Surrogate-model predictions for possibly hypothetical materials

Calculations on a-As45Se22Te33 with ML-r²SCAN+rVV10 (remark: a learned potential made the glass) yield a Young's modulus of 18.1 GPa.